According to ML-HSE, a neutral O vacancy defect (Vac(O)) in TaRbSeO6 [Imma, No. 74] (under oxygen-rich conditions) has a defect formation energy of 1.70 eV.
At the ML-HSE06 on a learned potential's paths level, S vacancy diffusion in NbCrSr2S6 [C2/m, No. 12] (ion charge: -2, path: the easiest) shows a migration barrier of 0.71 eV.
According to ML-r2SCAN+rVV10, boron trioxide [R-3c, No. 167] has a mean electron mass of 0.76 electron masses.
At the ML-r2SCAN+rVV10 level, C2/m NbSb2(20-1) on P4/nmm SrHCl(001) (remark: this method failed a lab check) shows a work of separation of 0.28 J/m².
At the ML-r²SCAN level, amorphous Te63Sc29Ta8 oxide (remark: a learned potential made the glass) shows a formation energy of -2.07 eV/atom.
At the ML-r²SCAN level, amorphous B0.38Al0.34P0.28O1.78 (remark: a learned potential made the glass) shows a static dielectric constant of 4.48.
At the ML-HSE06+SOC level, the junction between ZnCdSe (25% Zn) and Cd0.4375Mg0.5625S0.8125Se0.1875 grown on GaAs(110) (remark: this method failed a lab check) shows an electron barrier from the first layer into the second of 0.52 eV.
According to ML-r2SCAN+rVV10 with HSE06 band edges, the Ca3BiN(110)/La2Zr2O7(110) interface has a valence offset (film less substrate) of 4.57 eV.
At the ML-r²SCAN level, the Mo2WTa(100) surface [P4/mmm, No. 123] shows a work function of 3.79 eV.
At the ML-r²SCAN level, a-SiO2/a-HfO2 (oxide layer: 50% Ce + 50% Na) (remark: a learned potential made the glass; this method failed a lab check; the HfO2 is largely crystalline) shows a threshold shift of -0.973 V.
According to ML-r2SCAN+rVV10, MnNi3Se8 [P21/c, No. 14] has an energy of formation of -0.38 eV per atom.
At the ML-r2SCAN+U level, Mn3TeW2O15 [Cmce, No. 64] (temp. 300 K) shows an isotopically pure lattice thermal conductivity of 5.9 W/(m K).